Estimates, from a fitted model

Columns: ML-estimated a-axis length [Å]; ML-estimated Debye temperature θ_D [kelvins]; ML-estimated Young's modulus [GPa]; ML-estimated atomic volume [Å³]; ML-estimated modulus of compression [GPa]
hexagonal Mn₁.₆₆Co₀.₀₀₀₆Fe₀.₀₁₉₄Sn (#194) | 6.32 294 110 17.3 59
hexagonal LaMgAl (#189) | 7.56 307 76 26 49.5
cubic Mn₂.₈₉Ni₀.₁₁In (#215) | 6.151 307 120 15.6 82
tetragonal Al₂InPd₅ (#139) | 4.232 296 150 14.9 156
hexagonal Eu₃PbFeS₇ (#173) | 9.93 233 66 23 60
hexagonal RbNiIr (#194) | 5.235 156 54 24 49.2
Br6O2Ti (Ia-3) | 10.64 134 16 29 10.9
trigonal CaBe₁.₉₆Zn₀.₀₄As₂ (#164) | 3.872 422 120 17.8 71
Ba8Zr3Zn3S18 (P-6) | 10.47 268 70 25 51
C6H15As2ON3 (P-3) | 9.41 276 17 9.8 11.3
tetragonal LiNdTiO₄ (#129) | 4.001 510 170 11.9 123
tetragonal NdTaS₄ (#142) | 8.69 271 80 22 78
cubic MnCoSiPd (#216) | 6.108 366 170 12.8 180
ErNi2B2 (I4/mmm) | 4.033 397 200 11.8 164
NaS3(H2O) (P63/mcm) | 9.22 248 20 16.8 13.9
tetragonal CeCu₁.₀₂₁₂Ag₀.₀₈₈₈As₂ (#129) | 4.203 270 110 20 87
YSnPt (P-62m) | 7.66 264 150 21 119
cubic Nb₂Ni(SrO₃)₃ (#221) | 4.831 486 210 12.7 152
Mo0.9Sc0.1 (Im-3m) | 7.22 423 280 15.8 233
cubic CuSbAg₂ (#225) | 5.661 182 59 17.5 86
RbSrMgF6 (P-31c) | 6.98 320 58 15.5 47.0
hexagonal Hf₉Te₄Zn₀.₇Ni₀.₃O₀.₈₄ (#194) | 7.16 217 120 22 100
tetragonal Cs₂CuCl₁.₄Br₂.₆ (#139) | 6.032 119 15 35 14.7
cubic GaBiP (#216) | 6.50 193 58 25 55
cubic RuTe₁.₈₅Be₀.₁₅ (#205) | 7.39 308 160 22 112
rhombohedral MgSn₂As₂ (#166) | 4.023 247 75 24 49.6
tetragonal Ge₃AuGa₄ (#121) | 6.031 263 90 19.2 78
rhombohedral Li₀.₄La₀.₆TiO₃ (#167) | 4.480 534 210 11.6 149
tetragonal Yb₂Ni₂Sn (#127) | 7.21 222 90 19.3 85
rhombohedral CsYS₂ (#166) | 4.074 267 69 29 46.0
tetragonal CaLa₂ZnO₅ (#140) | 6.67 415 160 14.1 120
cubic Ce₀.₃La₂Zr₁.₇O₇ (#227) | 10.15 478 210 14.2 159